TaRhZn (No. 129), Zn_Ta + Ta_Zn antisite pair, charge: 0 by ML-r²SCAN -> total energy change on exchanging the positions of two nearby atoms 1.29 eV
Fe2MnSb (Fm-3m), Mn and Fe on each other's sites, charge: 0 by ML-r²SCAN -> total energy change on exchanging the positions of two nearby atoms 0.01 eV
NaTaO₃ (No. 2), Na_Ta + Ta_Na antisite pair, charge: 0 by ML-r²SCAN -> total energy change on exchanging the positions of two nearby atoms 2.93 eV
Co2CrSn (Fm-3m), Co and Cr on each other's sites, charge: 0 by ML-r²SCAN -> total energy change on exchanging the positions of two nearby atoms 0.33 eV
K3ScNp2O9 (P-3m1), K and Sc on each other's sites, charge: 0 by ML-r²SCAN -> total energy change on exchanging the positions of two nearby atoms 3.29 eV
Y₆WO₁₂ (No. 148), W_Y + Y_W antisite pair, charge: 0 by ML-r²SCAN -> total energy change on exchanging the positions of two nearby atoms 2.18 eV
BiCuTeO₆ (No. 13), Cu_Te + Te_Cu antisite pair, charge: 0 by ML-r²SCAN -> total energy change on exchanging the positions of two nearby atoms 1.99 eV
ScMg₂Zr₂ (No. 139), Sc_Zr + Zr_Sc antisite pair, charge: 0 by ML-r²SCAN -> total energy change on exchanging the positions of two nearby atoms 0.06 eV
CaAgGe (No. 44), Ag_Ge + Ge_Ag antisite pair, charge: 0 by ML-r²SCAN -> total energy change on exchanging the positions of two nearby atoms 0.83 eV
Y2Mg7 (Cmcm), Mg and Y on each other's sites, charge: 0 by ML-r²SCAN -> total energy change on exchanging the positions of two nearby atoms 0.67 eV
Nb₃Mn₃BeSiP (No. 8), Mn_Si + Si_Mn antisite pair, charge: 0 by ML-r²SCAN -> total energy change on exchanging the positions of two nearby atoms 1.46 eV
HfMnSi (No. 189), Hf_Mn + Mn_Hf antisite pair, charge: 0 by ML-r²SCAN -> total energy change on exchanging the positions of two nearby atoms 1.73 eV
WMoRhPt (No. 47), Mo_W + W_Mo antisite pair, charge: 0 by ML-r²SCAN -> total energy change on exchanging the positions of two nearby atoms -0.16 eV
Fe13Au3 (Amm2), Fe and Au on each other's sites, charge: 0 by ML-r²SCAN -> total energy change on exchanging the positions of two nearby atoms 0.07 eV
Be₂Sn₂As₃P (No. 5), Be_Sn + Sn_Be antisite pair, charge: 0 by ML-r²SCAN -> total energy change on exchanging the positions of two nearby atoms 0.97 eV
PtGa₂ (No. 64), Ga_Pt + Pt_Ga antisite pair, charge: 0 by ML-r²SCAN -> total energy change on exchanging the positions of two nearby atoms 1.61 eV
TiW₃ (No. 225), Ti_W + W_Ti antisite pair, charge: 0 by ML-r²SCAN -> total energy change on exchanging the positions of two nearby atoms -0.19 eV
Ni₂Rh₄Ge₂B (No. 139), Ni_Rh + Rh_Ni antisite pair, charge: 0 by ML-r²SCAN -> total energy change on exchanging the positions of two nearby atoms 0.08 eV
BiSc₃S₆ (No. 11), Bi_Sc + Sc_Bi antisite pair, charge: 0 by ML-r2SCAN+rVV10 -> total energy change on exchanging the positions of two nearby atoms 0.88 eV
YHfIn3 (P3m1), In and Hf on each other's sites, charge: 0 by ML-r2SCAN+rVV10 -> total energy change on exchanging the positions of two nearby atoms 1.60 eV
InSe (No. 194), In_Se + Se_In antisite pair, charge: 0 by ML-r2SCAN+rVV10 -> total energy change on exchanging the positions of two nearby atoms 4.41 eV
Sr₂Zr₅Ga₂Si₁₄SnIr₆ (No. 123), Sr_Si + Si_Sr antisite pair, charge: 0 by ML-r²SCAN -> total energy change on exchanging the positions of two nearby atoms 3.28 eV
MgAu₂Bi₄ (No. 63), Bi_Mg + Mg_Bi antisite pair, charge: 0 by ML-r2SCAN+rVV10 -> total energy change on exchanging the positions of two nearby atoms 0.78 eV
Nb₃Si (No. 86), Si_Nb + Nb_Si antisite pair, charge: 0 by ML-r²SCAN -> total energy change on exchanging the positions of two nearby atoms 3.22 eV